Machine-learning estimates, not calculations

According to ML-predicted r2SCAN+rVV10, a Fm$\bar{3}$m NbC(100)/Pnma GeSe(001) junction (remark: this method failed a lab check: work of separation) has a work of separation of 0.63 J/m².

At the ML-predicted r2SCAN+rVV10 level, a P$\bar{6}$m2 TaN(10$\bar{1}$1)/C2/m Pt$_{3}$Si(10$\bar{1}$) junction shows a work of separation of 4.54 J/m².

At the ML-predicted r2SCAN+rVV10 level, R-3 Mo3Te4(10-11) on P41212 SiO2(001) (remark: this method failed a lab check: work of separation) shows a work of separation of 0.93 J/m².

At the ML-predicted r2SCAN+rVV10 level, a P6/mmm TiB$_{2}$(10$\bar{1}$1)/Cmce Ga(111) junction shows a work of separation of 2.58 J/m².

According to ML-predicted r2SCAN+rVV10, Fd-3m ZnAl2S4(111) on Pnma Ca2GeO4(101) has a work of separation of 1.95 J/m².

According to ML-predicted r2SCAN+rVV10, a Pbam Ca$_{2}$SnO$_{4}$(111)/R$\bar{3}$m SrCN$_{2}$(01$\bar{1}$2) junction has a work of separation of 0.85 J/m².

According to ML-predicted r2SCAN+rVV10, a Pnma NiSi(111)/R$\bar{3}$m PtCoO$_{2}$(0001) junction has a work of separation of 5.8 J/m².

At the ML-predicted r2SCAN+rVV10 level, a Fm$\bar{3}$m Co$_{2}$MnSi(110)/Fm$\bar{3}$m Ba$_{2}$MgWO$_{6}$(111) junction (remark: this method failed a lab check: work of separation) shows a work of separation of 0.87 J/m².

According to ML-predicted r2SCAN+rVV10, a Pm$\bar{3}$m Ba$_{3}$SnO(110)/P$\bar{3}$m1 SnS$_{2}$(0001) junction (remark: this method failed a lab check: work of separation) has a work of separation of 0.99 J/m².

At the ML-predicted r2SCAN+rVV10 level, a Pm$\bar{3}$m YPd$_{3}$(111)/Fm$\bar{3}$m ThSe(100) junction shows a work of separation of 2.07 J/m².

According to ML-predicted r2SCAN+rVV10, a F$\bar{4}$3m ZnS(110)/F$\bar{4}$3m ZnTe(110) junction has a work of separation of 0.2 J/m².

At the ML-predicted r2SCAN+rVV10 level, a Pnma SrIn$_{2}$O$_{4}$(100)/P6$_{3}$/mmc InGaO$_{3}$(0001) junction shows a work of separation of 2.28 J/m².

According to ML-predicted r2SCAN+rVV10, P63/mmc TaS2(0001) on Fd-3m Ge(111) (remark: this method failed a lab check: work of separation) has a work of separation of 1.05 J/m².

According to ML-predicted r2SCAN+rVV10, a Cmc2$_{1}$ Ge$_{2}$ON$_{2}$(100)/C2/c BiO$_{2}$(100) junction has a work of separation of 0.6 J/m².

At the ML-predicted r2SCAN+rVV10 level, a P4/mmm TiAl(001)/R3m NiS(02$\bar{2}$1) junction shows a work of separation of 4.41 J/m².

According to ML-predicted r2SCAN+rVV10, a P$\bar{3}$m1 MgAl$_{2}$C$_{2}$(0001)/P3$_{1}$21 BaZnO$_{2}$(0001) junction has a work of separation of 1.24 J/m².

According to ML-predicted r2SCAN+rVV10, an I4$_{1}$/amd YSi$_{2}$(101)/P$\bar{6}$m2 WC(10$\bar{1}$1) junction has a work of separation of 3.2 J/m².

At the ML-predicted r2SCAN+rVV10 level, a R$\bar{3}$m PtCoO$_{2}$(11$\bar{2}$0)/I4/mcm Hf$_{2}$Si(001) junction shows a work of separation of 4.87 J/m².

At the ML-predicted r2SCAN+rVV10 level, a Pm$\bar{3}$m NbRh$_{3}$(110)/P$\bar{6}$2m Pd$_{2}$Si(10$\bar{1}$0) junction shows a work of separation of 3.91 J/m².

According to ML-predicted r2SCAN+rVV10, Pnnm PtGe2(010) on Pm-3m LaPd3(100) has a work of separation of 3.04 J/m².

At the ML-predicted r2SCAN+rVV10 level, Fm-3m SrTe(100) on P212121 Ag2SiO3(001) shows a work of separation of 1.15 J/m².

According to ML-predicted r2SCAN+rVV10, a P4/mmm MnPd(001)/C2/c Cu$_{6}$Sn$_{5}$(001) junction has a work of separation of 2.96 J/m².

At the ML-predicted r2SCAN+rVV10 level, a P6$_{3}$/mmc Mg(0001)/P$\bar{4}$2$_{1}$c Pd$_{4}$Se(001) junction shows a work of separation of 3.35 J/m².

According to ML-predicted r2SCAN+rVV10, a Pm$\bar{3}$m ScRh$_{3}$(100)/I4/m Zr$_{5}$Te$_{4}$(110) junction has a work of separation of 2.69 J/m².